Zr3Pd2As4 [C2/m, #12] was studied in ML-r²SCAN, where its interband contribution to ε_2 at 1 eV equals 32.
Within ML-r²SCAN, B5Pt2Sn [I4/mmm, #139] is found to have an interband contribution to ε_2 at 5 eV of 9.
Sb16Sn15RuO56 [P-1, #2] was studied in ML-r²SCAN, where its volume equals 14 Å3/atom.
Si2HfSn [Fm-3m, #225] was studied in ML-r²SCAN, where its interband contribution to ε_2 at 1.5 eV equals 27.